the interface of SrHf0.5Ti0.5O3 with Ba0.5Pb0.5SnO3 (substrate: BaSn0.5Ti0.5O3(001)) was studied in an ML model of a dielectric-dependent hybrid with spin–orbit coupling (remark: this method failed a lab check), where its ΔEv (SrHf0.5Ti0.5O3 relative to Ba0.5Pb0.5SnO3) equals -0.1 eV.

RbKCdCl4 (P1) was studied in ML-r2SCAN+rVV10, where its predicted band-gap energy equals 4.4 eV.

Within ML-r2SCAN+rVV10, a Ni(111) (Fm-3m)/Hf2S(0001) (P6_3/mmc) junction (remark: this method failed a lab check) is found to have an ideal work of separation of 4.9 J/m2.

amorphous Ge31Sb17As43Se9 was studied in ML-r2SCAN+D3 (remark: a learned potential made the glass), where its energy of formation equals 0.0 eV/atom.